ML-r2SCAN with HSE06 band edges gives YAu on Ge(110) (remark: this method failed a lab check) an Ec − EF at the interface of 0.48 eV.
ML-r2SCAN with HSE06 band edges predicts that NbRh3 in contact with ZnO(0001) (remark: this method failed a lab check) has an Ec − EF at the interface of -0.06 eV.
ML-r2SCAN with HSE06 band edges predicts that Y5Ge3 on CdZnTe2(110) (remark: this method failed a lab check) has an Ec − EF at the interface of 0.18 eV.
ML-r2SCAN with HSE06 band edges predicts that ZrCu5 on InAlAs2(001) (remark: this method failed a lab check) has an Ec − EF at the interface of 0.43 eV.